Machine-learning estimates, not calculations

h-BN (space group P63/mmc), Se on N's site next to Sn on B's site | ML-predicted DFT-HSE06 | binding energy (positive if they attract) (Fermi level at the conduction band's bottom) 1.29 eV
β-Si3N4 (space group P63/m), As on N's site next to a vacancy of N | ML-DFT-HSE06 (remark: shallow levels aren't counted) | transition level below conduction band (+1/0) 3.2 eV
zinc-blende GaSb (space group F-43m), interstitial Li next to interstitial N | ML-predicted DFT-HSE06 | binding energy (positive if they attract) (between neutral defects) 1.44 eV
wurtzite gallium nitride, Ti_Ga-Ti_Ga associate | estimated DFT-HSE06 | binding energy (positive if they attract) (Ti_Ga(+1) + Ti_Ga(+1) → Ti_Ga–Ti_Ga(+2)) -0.4 eV
aluminum oxide (space group R-3c), W_i migration, corundum, q=+1 | ML-estimated DFT-r2SCAN | migration barrier 2.9 eV
monoclinic hafnia (space group P21/c), Br_O-Ba_Hf associate | ML-DFT-HSE06 | binding energy (positive if they attract) (Ba_Hf(-2) + Br_O(-1) → Ba_Hf–Br_O(-3)) 0.73 eV
silicon-I, Cu_i-Te_Si associate | ML-DFT-HSE06 | binding energy (positive if they attract) (Te_Si(0) + Cu_i(+1) → Te_Si–Cu_i(+1)) 0.59 eV
silica (space group P3221), Cd_i migration, α-quartz, q=+2 | ML-DFT-r2SCAN | migration barrier 0.12 eV
titanium disilicide (space group Fddd), O_i migration, C54 | surrogate DFT-r2SCAN | migration barrier 1.07 eV
tetragonal STO, Mn_i-Ta_Ti associate | ML-DFT-HSE06 (remark: shallow levels aren't counted) | transition level above valence band (+4/+3) 1.55 eV
2H-WSe2 (space group P63/mmc), Li on W's site next to interstitial Ni | ML-estimated DFT-HSE06 | binding energy (positive if they attract) (Fermi level at the valence band's top) 0.94 eV
CuAu-I ordered In0.5Ga0.5As, Te_As-Ag_Ga associate, an ordered alloy | estimated DFT-HSE06 | binding energy (positive if they attract) (Ag_Ga(-2) + Te_As(+1) → Ag_Ga–Te_As(-1)) 0.75 eV